# Machine-learning estimates for possibly hypothetical materials

Q: What does ML-r2SCAN+rVV10 give for Co₂Al₉(001) covered by Pm(0001)?
A: The Φ(Pm) − Φ(Co₂Al₉) is -0.99 eV.